{"compound": "NiGe7V8O32", "space_group": "Fmm2", "method": "ML-r²SCAN+U", "hole mass [m_e]": 8.6}
{"compound": "C20H20F6O4AsS8", "space_group": "P-1", "method": "ML-r²SCAN+rVV10", "plasma frequency [eV]": 0.61}
{"compound": "technetium in copper at 850 K", "method": "ML-r²SCAN", "free energy of segregation to grain boundaries [eV]": -0.29}
{"compound": "Im-3m Mo(100) on Fm-3m PbSe(100)", "method": "ML-r²SCAN+rVV10 with HSE06 band edges", "remark": "this method failed a lab check", "electron barrier [eV]": -0.09}
{"compound": "Ca4Mn2As2Se3", "space_group": "R-3m", "system": "neutral vacant Se site, selenium chemical potential at its upper limit", "method": "ML-r²SCAN", "formation energy [eV]": 5.10}
{"compound": "ZrFe4Ga3", "space_group": "Pmmm", "method": "ML-PBEsol", "resistivity at 300 K [μΩ cm]": 48}
{"compound": "CoAl(110) on CaF2(110) (fluorite structure)", "method": "ML-r²SCAN+rVV10", "remark": "this method failed a lab check", "work of separation [J/m²]": 0.53}
{"compound": "TiY2Mo6", "space_group": "P21", "method": "ML-r²SCAN", "estimated band gap [eV]": 0.00}